Properties predicted by machine learning for possibly hypothetical materials

ML-r2SCAN+rVV10 run on NiGe3Ag4 (space group Amm2) finished: plasma frequency = 5.59 eV
ML-r2SCAN+rVV10 with HSE06 band edges run on Pm-3m NbO(110) on Fm-3m SrO(100), fit 2 (remark: this method failed a lab check) finished: n-type Schottky barrier = 0.76 eV
ML-r2SCAN with hybrid band edges run on amorphous Ga0.8Si0.2O1.6 on GaAs (remark: a learned potential made the glass; this method failed a lab check) finished: ΔE_c (barrier for electrons) = 0.41 eV
ML-DFT-r2SCAN run on Ca3LaAs3 (space group R3c) finished: bulk modulus B = 51.6 GPa